{"compound": "CdGa4Sb4S", "space_group": "No. 160", "method": "ML-HSE06 with spin-orbit coupling where it matters, averaged at 300 K, over all directions", "HSE06 mean hole effective mass m_h* [m_e]": 0.255}
{"compound": "Co2GaF7", "space_group": "C2/c", "method": "ML-r2SCAN+U", "valence-band hole effective mass [m_e]": 31.3}
{"compound": "CsTh2Tl3Ag4Te8", "space_group": "No. 12", "method": "ML-r2SCAN+rVV10", "valence-band hole effective mass [m_e]": 0.55}
{"compound": "Sr3Ca3Sn2Se4S4", "space_group": "No. 2", "method": "ML-r²SCAN", "valence-band hole effective mass [m_e]": 0.67}
{"compound": "Am2AsPH2S8", "space_group": "No. 5", "method": "ML-r2SCAN+rVV10", "valence-band hole effective mass [m_e]": 7.8}
{"compound": "Rb8Sb2Te", "space_group": "Fm-3m", "method": "ML-r2SCAN+rVV10", "valence-band hole effective mass [m_e]": 3.6}
{"compound": "CaPr2Sc2O7", "space_group": "No. 139", "method": "ML-r²SCAN", "valence-band hole effective mass [m_e]": 1.76}
{"compound": "Sr2SbF", "space_group": "No. 63", "method": "ML-r²SCAN", "valence-band hole effective mass [m_e]": 0.47}
{"compound": "ZnGaAl4As5S", "space_group": "No. 31", "method": "ML-HSE06 with spin-orbit coupling where it matters, averaged at 300 K, over all directions", "HSE06 mean hole effective mass m_h* [m_e]": 0.53}
{"compound": "KNaGa2H8", "space_group": "No. 166", "method": "ML-r²SCAN", "valence-band hole effective mass [m_e]": 2.04}
{"compound": "Na4TiO4", "space_group": "No. 2", "method": "ML-r2SCAN+U", "valence-band hole effective mass [m_e]": 14.2}
{"compound": "LiYAs2O7", "space_group": "No. 5", "method": "ML-r²SCAN", "valence-band hole effective mass [m_e]": 4.1}